Values estimated by a neural network for materials that may not exist (not simulated directly):

* Si1 Ta1 Te1 in P4/nmm: ML-r2SCAN+rVV10 formation energy -0.39 eV atom⁻¹
* YCoNiGe2 in I-4m2: ML-DFT (r2SCAN) formation energy -0.64 eV atom⁻¹
* La2 Sc2 Se3 Te1 in P4: ML-DFT (r2SCAN) formation energy -1.88 eV atom⁻¹
* Ga14 Ir9 Sc9 W1 in Immm: ML-DFT (r2SCAN) formation energy -0.79 eV atom⁻¹
* GaNi2AgF8 in P1: ML-r2SCAN+U formation energy -2.29 eV atom⁻¹
* Cd8 Mg8 O15 S1 in P1: ML-DFT (r2SCAN) formation energy -1.99 eV atom⁻¹
* Br3 Sn3 Te1 Y3 in Imm2: ML-DFT (r2SCAN) formation energy -1.36 eV atom⁻¹
* Ga5 Pb3 in P63/mcm: ML-DFT (r2SCAN) formation energy 0.17 eV atom⁻¹